crystal	functional	remark	effective work function [eV]
crystalline Cu3HfC4 on amorphous Al2O3	ML-r2SCAN meta-GGA	a learned potential made the glass; this method failed a lab check	4.1
Hf3Ni electrode on a-Al2O3	ML-r2SCAN meta-GGA	a learned potential made the glass; this method failed a lab check	3.7